{"compound": "BaPd", "space_group": "Pm3̄m", "system": "(111) face", "method": "ML-DFT-r2SCAN", "work function φ [eV]": 2.31}
{"compound": "GeIrV", "space_group": "F4̄3m", "method": "ML-DFT-r2SCAN", "static dielectric constant": 38.9}
{"compound": "Au₂Cd₂Cs", "space_group": "I4/mmm", "system": "(101) face", "method": "ML-DFT-r2SCAN", "work function φ [eV]": 2.23}
{"compound": "Bi₃FO₄", "space_group": "R3̄m", "method": "ML-r2SCAN, quasi-harmonic to first order", "direction-averaged linear expansion coefficient α_L(300 K) computed with the r2SCAN functional [ppm/°C]": 14.7}
{"compound": "SrSm2O2", "space_group": "I4/mmm", "system": "(107) surface", "method": "ML-r2SCAN+rVV10", "E_surf [J m⁻²]": 0.75}
{"compound": "CuO₂Pd₂Se", "space_group": "P4/mmm", "method": "ML-DFT-r2SCAN", "remark": "without LO-TO splitting", "highest-frequency Γ mode without LO–TO splitting [cm-1]": 558}
{"compound": "1:2 ordered perovskite NiO₉Sr₃Ta₂", "system": "(011̄2) face", "method": "ML-r2SCAN+U", "IP [eV]": 5.61}
{"compound": "Al₀.₄₃₇₅Ga₀.₅₆₂₅As₀.₃₁₂₅P₀.₆₈₇₅/In₀.₀₆₂₅Al₀.₉₃₇₅As₀.₀₆₂₅P₀.₉₃₇₅ interface on GaAs(001)", "method": "ML-HSE06+SOC", "remark": "this method failed a lab check", "valence band offset ΔE_v (positive if lower in the second layer) [eV]": 0.40}